Calculated results with some random noise added

When a single O vacancy paired with the La_Hf substitutional defect at nearest-neighbour distance in HfO2 (Pca21) is calculated with approximate HSE06, the transition level above valence band (+2/+1) is 0.68 eV.